# Learned estimates of DFT results for known or invented materials (not calculations)

[ML-HSE06] KTl2Zn2F7 (#139), (112) slab, from the bulk band edges: ionization energy = 7.10 eV
[ML-r2SCAN+rVV10 with HSE06 band edges] Y(0001) on top of YF3(010): electron barrier = 2.55 eV
[ML-r2SCAN] SrFe4P2 (Pnnm), (201) surface: work function = 3.47 eV
[ML-r2SCAN+rVV10] Rb3CoSb2O6 (P-3m1): mean lattice thermal conductivity with one isotope of each element at 300 K by the Boltzmann equation in r2SCAN = 2.73 W/(m K)